Estimated by a model fitted to DFT

Q: What does ML-HSE06 give for a tantalum–molybdenum defect pair (Ta_W–Mo_W) in 2H-tungsten disulphide (P6_3/mmc, #194)?
A: The binding energy of the complex (EF at the CBM, energy cost of separating the pair) is -0.16 eV.

Task: estimate the ML-HSE06 result for a copper–chlorine defect pair (Cu_i–Cl_P) in 3C-gallium(III) phosphide.
Answer: binding energy of the complex ((Cl_P-Cu_i)^0 from Cl_P^0 + Cu_i^0, energy cost of separating the pair) 0.94 eV

Q: What does surrogate HSE06 give for a tantalum–carbon defect pair (Ta_In–C_O) in c-indium sesquioxide?
A: The binding energy of the complex (EF at the CBM, energy cost of separating the pair) is 0.74 eV.

Task: estimate the ML-predicted HSE06 result for a nitrogen–boron defect pair (N_P–B_In) in zinc-blende indium(III) phosphide.
Answer: binding energy of the complex ((B_In-N_P)^0 from B_In^0 + N_P^0, energy cost of separating the pair) -0.3 eV

Task: estimate the ML-predicted HSE06 result for a palladium–carbon defect pair (Pd_C–C_Si) in β-silicon carbide.
Answer: binding energy of the complex (EF at the CBM, energy cost of separating the pair) 2.11 eV

Q: What does ML-estimated HSE06 give for an oxygen–bismuth defect pair (O_i–Bi_Ge) in diamond-cubic germanium (Fd-3m, #227)?
A: The binding energy of the complex ((Bi_Ge-O_i)^1+ from Bi_Ge^1+ + O_i^0, energy cost of separating the pair) is 0.01 eV.

Q: What does ML-predicted HSE06 give for interstitial N next to interstitial Si in diamond cubic Si (Fd-3m)?
A: The binding energy of the complex (neutral pair from neutral constituents, energy cost of separating the pair) is 3.02 eV.

Task: estimate the ML-HSE06 result for a manganese–silicon defect pair (Mn_i–Si_Ga) in IGZO (P2/m, #10) (chemically ordered alloy).
Answer: binding energy of the complex ((Si_Ga-Mn_i)^1+ from Si_Ga^1+ + Mn_i^0, energy cost of separating the pair) 0.15 eV

Q: What does ML-HSE06 give for C on Ge's site next to Mg on Ge's site in rutile GeO2 (P42/mnm)?
A: The binding energy of the complex ((C_Ge-Mg_Ge)^1- from C_Ge^0 + Mg_Ge^1-, energy cost of separating the pair) is 0.98 eV.

Q: What does surrogate HSE06 give for a strontium–lutetium defect pair (Sr_Mg–Lu_Mg) in magnesia (Fm-3m, #225)?
A: The binding energy of the complex (EF at the CBM, energy cost of separating the pair) is 0.3 eV.

Q: What does estimated HSE06 give for Ca on Sn's site next to K on Sn's site in rutile SnO2 (P42/mnm)?
A: The binding energy of the complex (neutral pair from neutral constituents, energy cost of separating the pair) is 2.3 eV.

Task: estimate the ML-estimated HSE06 result for Mg on Ti's site next to interstitial Li in anatase TiO2 (I41/amd).
Answer: binding energy of the complex (neutral pair from neutral constituents, energy cost of separating the pair) 2.6 eV

Task: estimate the ML-estimated HSE06 result for a niobium–arsenic defect pair (Nb_Zr–As_O) in monoclinic zirconium oxide.
Answer: binding energy of the complex ((As_O-Nb_Zr)^1- from As_O^1- + Nb_Zr^0, energy cost of separating the pair) 0.47 eV

Q: What does estimated HSE06 give for Mg on Si's site next to interstitial C in alpha-quartz SiO2 (P3221)?
A: The binding energy of the complex (EF at midgap, energy cost of separating the pair) is 2.92 eV.

Q: What does ML-predicted HSE06 give for a hydrogen–beryllium defect pair (H_i–Be_i) in cuprite dicopper oxide?
A: The binding energy of the complex ((Be_i-H_i)^0 from Be_i^0 + H_i^0, energy cost of separating the pair) is 0.99 eV.

Q: What does estimated HSE06 give for a tungsten–sulfur defect pair (W_Ga–S_N) in hexagonal gallium(III) nitride?
A: The binding energy of the complex ((S_N-W_Ga)^1+ from S_N^1+ + W_Ga^0, energy cost of separating the pair) is 0.41 eV.

Task: estimate the ML-HSE06 result for a tungsten–oxygen defect pair (W_Ga–O_As) in zinc-blende gallium(III) arsenide.
Answer: binding energy of the complex (neutral pair from neutral constituents, energy cost of separating the pair) 1.43 eV

Task: estimate the estimated HSE06 result for an iron–titanium defect pair (Fe_i–Ti_Ga) in monoclinic gallia.
Answer: binding energy of the complex ((Ti_Ga-Fe_i)^3+ from Ti_Ga^1+ + Fe_i^2+, energy cost of separating the pair) -0.8 eV

Task: estimate the ML-HSE06 result for the complex formed by interstitial vanadium and a substitutional magnesium impurity in cubic diamond (carbon).
Answer: binding energy of the complex ((Mg_C-vanadium_i)^0 from Mg_C^1- + vanadium_i^1+, energy cost of separating the pair) 4.92 eV

Q: What does ML-HSE06 give for a gallium–fluorine defect pair (Ga_B–F_N) in h-boron nitride?
A: The binding energy of the complex (EF at the CBM, energy cost of separating the pair) is 2.6 eV.

Q: What does ML-HSE06 give for a chlorine–scandium defect pair (Cl_i–Sc_Al) in α-aluminium oxide?
A: The binding energy of the complex ((Sc_Al-Cl_i)^1- from Sc_Al^0 + Cl_i^1-, energy cost of separating the pair) is 0.8 eV.

Q: What does estimated HSE06 give for Lu on W's site next to O on Se's site in 2H-WSe2 (P63/mmc)?
A: The binding energy of the complex ((Lu_W-O_Se)^1- from Lu_W^1- + O_Se^0, energy cost of separating the pair) is 0.79 eV.

Task: estimate the ML-predicted HSE06 result for a tin–arsenic defect pair (Sn_Hf–As_O) in ferroelectric orthorhombic hafnium dioxide.
Answer: binding energy of the complex (neutral pair from neutral constituents, energy cost of separating the pair) 0.63 eV

Q: What does ML-HSE06 give for a phosphorus–barium defect pair (P_Si–Ba_Si) in β-silicon nitride?
A: The binding energy of the complex ((Ba_Si-P_Si)^0 from Ba_Si^1- + P_Si^1+, energy cost of separating the pair) is 1.41 eV.